Machine-learning estimates, not calculations

| compound | space group | system | functional | migration barrier [eV] |
|---|---|---|---|---|
| ZnTe | F-43m | Sn migration by the interstitial mechanism, zinc-blende, charge 0 | surrogate HSE06 | 0.72 |
| ordered zinc-blende Si$_{0.5}$Ge$_{0.5}$ | No. 216 | diffusion of interstitial O, q=-2 | surrogate r2SCAN | 1.74 |
| anatase TiO$_{2}$ | No. 141 | diffusion of the Fe$_{\mathrm{Ti}}$-v$_{\mathrm{Ti}}$ complex, q=0 | surrogate HSE06 | 2.33 |
| bixbyite Y$_{2}$O$_{3}$ | No. 206 | diffusion of interstitial Pd, q=+4 | estimated HSE06 | 2.01 |